Machine-learning estimates, not calculations

| Compound | Method | Remark | Work of separation [J m⁻²] |
|---|---|---|---|
| Nb6C5(11-1) [C2/m]/Lu(0001) [P6_3/mmc] interface | ML-predicted r²SCAN+rVV10 | - | 3.92 |
| Nb3Al2C(100) [P4_132]/LiC(011) [Immm] interface | ML-predicted r²SCAN+rVV10 | this method failed a lab check: work of separation | 1.69 |
| I-42d CuInSe2(101) on R-3m KHoS2(0001) | ML-predicted r²SCAN+rVV10 | - | 0.28 |
| LuPd(110) [Pm-3m]/BaTiO3(110) [P4mm] interface | ML-predicted r²SCAN+rVV10 | this method failed a lab check: work of separation | 1.83 |
| MgPd(110) [Pm-3m]/PbCl2(101) [Pnma] interface | ML-predicted r²SCAN+rVV10 | this method failed a lab check: work of separation | 0.76 |
| interface between Co(0001) and Al2SiO5(101) (andalusite structure) | ML-predicted r²SCAN+rVV10 | this method failed a lab check: a work of adhesion's change between two substrates | 0.98 |
| interface between Al(001) and Ga2O3(0001) (corundum structure) | ML-predicted r²SCAN+rVV10 | this method failed a lab check: a work of adhesion's change between two substrates | 1.62 |
| YNiSb(110) [F-43m]/GeSe(001) [Pnma] interface | ML-predicted r²SCAN+rVV10 | - | 1.42 |
| Rh(100) [Fm-3m]/SrSb2O6(10-12) [P-31m] interface | ML-predicted r²SCAN+rVV10 | this method failed a lab check: work of separation | 1.79 |
| RuAl(110) [Pm-3m]/PaIr3(100) [Pm-3m] interface | ML-predicted r²SCAN+rVV10 | - | 4.84 |
| CoGe(110) [C2/m]/Ta(100) [Im-3m] interface | ML-predicted r²SCAN+rVV10 | - | 4.56 |
| interface between Au(111) and Zr-terminated Zr2SnC(0001) (211 MAX structure) | ML-predicted r²SCAN+rVV10 | this method has passed no lab check, and failed one on pairs that react | 3.92 |
| LuRh2(100) [Fd-3m]/Cu3TaS4(100) [P-43m] interface | ML-predicted r²SCAN+rVV10 | this method failed a lab check: work of separation | 2.12 |
| Mo(110) [Im-3m]/Hf2Si(211) [I4/mcm] interface | ML-predicted r²SCAN+rVV10 | - | 4.9 |
| HfRu(110) [Pm-3m]/CuI(10-10) [P6_3mc] interface | ML-predicted r²SCAN+rVV10 | this method failed a lab check: work of separation | 1.75 |
| P63/mmc NiAs(10-11) on Fm-3m Pt(110) | ML-predicted r²SCAN+rVV10 | - | 3.31 |
| PdGa(110) [P2_13]/AlP(110) [F-43m] interface | ML-predicted r²SCAN+rVV10 | this method failed a lab check: work of separation | 1.58 |
| BiSe2(10-1) [C2/m]/Ca4As2O(101) [I4/mmm] interface | ML-predicted r²SCAN+rVV10 | - | 1.14 |
| Fd-3m PrPt2(100) on P21/c ZnAs2(100) | ML-predicted r²SCAN+rVV10 | this method failed a lab check: work of separation | 2.04 |
| V2C(010) [Pbcn]/MgAu(110) [Pm-3m] interface | ML-predicted r²SCAN+rVV10 | - | 2.68 |
| BaMg2As2(0001) [P-3m1]/Mg3Sb2(0001) [P-3m1] interface | ML-predicted r²SCAN+rVV10 | - | 1.51 |
| Pa(110) [I4/mmm]/TaO2(100) [P4_2/mnm] interface | ML-predicted r²SCAN+rVV10 | - | 3.06 |
| Ir3Si(001) [I4/mcm]/ZrB12(100) [Fm-3m] interface | ML-predicted r²SCAN+rVV10 | - | 5.28 |
| Im-3m Fe(110) on I4/mcm Hf2Ge(211) | ML-predicted r²SCAN+rVV10 | - | 3.86 |
| PtSn2(110) [Fm-3m]/BaCu2Se2(001) [Pnma] interface | ML-predicted r²SCAN+rVV10 | this method failed a lab check: work of separation | 1.26 |
| SrO(100) [Fm-3m]/Mg4Nb2O9(0001) [P-3c1] interface | ML-predicted r²SCAN+rVV10 | - | 1.3 |
| Rb2HgO2(101) [I4/mmm]/InGaAs2(100) [P-4m2] [zincblende (110)] interface | ML-predicted r²SCAN+rVV10 | - | 0.27 |
| Nb3Al2C(110) [P4_132]/W(110) [Pm-3n] interface | ML-predicted r²SCAN+rVV10 | - | 5.25 |
| PtGe2(010) [Pnnm]/InGaSb2(001) [P-4m2] [zincblende (100)] interface | ML-predicted r²SCAN+rVV10 | this method failed a lab check: work of separation | 1.1 |
| Pd(100) [Fm-3m]/SrSe(100) [Fm-3m] interface | ML-predicted r²SCAN+rVV10 | this method failed a lab check: work of separation | 1.52 |
| Ag3Sn(100) [Pmmn]/ZnGeP2(110) [I-42d] interface | ML-predicted r²SCAN+rVV10 | this method failed a lab check: work of separation | 1.19 |
| Fm-3m ZrB12(111) on R-3m Bi2GeTe4(0001) | ML-predicted r²SCAN+rVV10 | this method failed a lab check: work of separation | 1.13 |